Estimates, from a fitted model

# ML-estimated Debye temperature [K]
Fe2.52Sb2Rh0.98S2 is 349
YbAgPd4 (F-43m) is 247
KPdSi3 is 365
Mo5P1.56B1.44 is 475
BaCrFeP2 (I4/mmm) is 353
BaLi2SnS2Se2 is 236
Si0.5Ge0.5C (F-43m) is 858
NbB12 is 992
Ba5AgPb3 is 140
CaPd2Ge is 232
Hf2NiB2Os5 is 368
ScNiCo is 353
Ni2Mo3C4 is 593
Ba(CuSb3)4 is 223
Ge3Sn2Te6 is 159
Hf3Rh7 is 316